Surrogate-model predictions

## yttrium dodecaboride (111)/Pt2B (0001) junction
ML-r2SCAN+rVV10 results
work of separation: 4 J/m²

## molybdenum disilicide (001)/potassium chloride (100) junction
ML-r2SCAN+rVV10 results
remark: this method failed a lab check: work of separation
work of separation: 0.3 J/m²

## LaCu2 (10-11)/palladium monotelluride (0001) junction
ML-r2SCAN+rVV10 results
work of separation: 2.4 J/m²

## Ta3AlC2 (0001)/rhombohedral alumina (0001) junction
ML-r2SCAN+rVV10 results
remark: this method failed a lab check: work of separation
work of separation: 1.5 J/m²

## PtIn2 (110)/dysprosium oxytelluride (102) junction
ML-r2SCAN+rVV10 results
remark: this method failed a lab check: work of separation
work of separation: 0.8 J/m²

## Fd-3m YRh2(111) on P-1 CaGe2O5(010)
ML-r2SCAN+rVV10 results
remark: this method failed a lab check: work of separation
work of separation: 1.6 J/m²

## Fd-3m SrPd2(110) on Pm-3m ScAl3(110)
ML-r2SCAN+rVV10 results
work of separation: 3.3 J/m²

## Fm-3m Co2FeGa(100) on Pm-3m TbHg(110)
ML-r2SCAN+rVV10 results
work of separation: 3.1 J/m²